At the ML-r2SCAN+rVV10 level, P42/m PdS(101) on R-3 CaPdF6(01-12) (remark: this method failed a lab check) shows an ideal work of separation of 0.7 J/m².
At the ML-r2SCAN+rVV10 level, tetragonal BaTiO3(100) with a TaN(10-10) [P-62m] overlayer (remark: this method failed a lab check) shows an ideal work of separation of 3.0 J/m².